Surrogate-model predictions

When Hf substituting for B immediately neighbouring the Al_B substitutional defect in bulk hexagonal BN is calculated with ML-HSE06 (remark: shallow levels aren't counted), the transition level above valence band (+1/0) is 3.69 eV.